Rough figures, taken from calculations and perturbed at random

With approximate HSE06, we obtain for Li on Ga's site next to interstitial H in wurtzite GaN a transition level above valence band (0/-1) of 1.01 eV.
Calculations on the Lu_Hf substitutional defect with the Al-on-Hf substitution as its nearest neighbour in m-HfO2 with approximate HSE06 (remark: the host may rearrange around Al_Hf–Lu_Hf(0)) yield a 0/-2 ionization level above the VBM of 0.78 eV.